Neural-network predictions

Q: What does ML-r2SCAN with HSE06 band edges give for the point defect Si_{Ga} in BGa₇N₈ (space group Cm) (remark: further charges may be stable)?
A: The (+1/0) CTL above the VBM is 3.4 eV.